Properties predicted by machine learning for known or invented materials

We ran ML-r2SCAN on TaNi2Ga on ZnO(0001) and found that its interfacial energy γ is 0.04 J/m2.